Surrogate-model predictions

We ran ML-r²SCAN+rVV10 on palmierite-type Ba3P2O8(0001) with a cubic Rb2Se(111) overlayer and found that its work of separation is 0.74 J/m².
When zinc-blende BeTe(100) with an orthorhombic In4Se3(010) overlayer is calculated with ML-r²SCAN+rVV10, the work of separation is 0.4 J/m².